Machine-learning estimates, not calculations

- C (Fd-3m), Si_C-N_C associate: ML-HSE06 pairing energy (E_F = E_v + E_g/2, energy cost of separating the pair) 1.14 eV
- zincblende BN, Cl_i-C_N associate: ML-estimated HSE06 pairing energy (neutral pair from neutral constituents, energy cost of separating the pair) 4.88 eV